Machine-learning estimates, not calculations

| Compound | Functional | Work of separation [J/m²] |
|---|---|---|
| CuRhO2(10-14) on Ca3SiO(001) | ML-r²SCAN+rVV10 | 3.34 |
| VN(100) on WN(0001) | ML-r²SCAN+rVV10 | 3.73 |
| Pn-3m Ag2O(110) on R-3c FeBO3(10-11) | ML-r²SCAN+rVV10 | 1.3 |
| Fm-3m K2O(111) on R-3 MnTiO3(0001) | ML-r²SCAN+rVV10 | 0.93 |